Neural-network predictions for real and hypothetical materials (not first-principles results).

ScPd₆Au (P4/mmm) by ML-r²SCAN => bulk over shear modulus 3.35
Ba₄P₂Po (Ima2) by ML-r2SCAN+rVV10 => bulk over shear modulus 2.12
ordered CaTe₀.₅S₀.₅ (R3̄m) by ML-r²SCAN => bulk over shear modulus 1.48
Y₂NiIr₄Al₃ (P4̄m2) by ML-r²SCAN => bulk over shear modulus 3.78
SmCaGa (P6̄2m) by ML-r²SCAN => bulk over shear modulus 1.50
Ba5V4P2BrO19 (Pm) by ML-r²SCAN => bulk over shear modulus 2.01
V₄Co₉Pd₆Au₃ (P6̄2m) by ML-r²SCAN => bulk over shear modulus 2.65
Au₅Ge₄Al (P4/mmm) by ML-r²SCAN => bulk over shear modulus 6.69
PtAl₄Ge₅ (Pmma) by ML-r²SCAN => bulk over shear modulus 1.91
La₃GaAlGe₂ (Imm2) by ML-r²SCAN => bulk over shear modulus 1.52
ScZn₂Al (Cmcm) by ML-r²SCAN => bulk over shear modulus 1.67
ordered ZnTe₀.₇₅S₀.₂₅ (P6̄m2) by ML-r²SCAN => bulk over shear modulus 2.19